Estimated by a model fitted to DFT

{"compound": "cubic Ag (100)/tetragonal InGaSb2 (100) [zincblende (110)] junction", "method": "ML-estimated r²SCAN+rVV10", "remark": "this method failed a lab check: work of separation", "work of separation [J/m²]": 1.2}
{"compound": "hexagonal Ti (0001)/tetragonal Cu2HgSiTe4 (001) junction", "method": "ML-estimated r²SCAN+rVV10", "remark": "this method failed a lab check: work of separation", "work of separation [J/m²]": 2.6}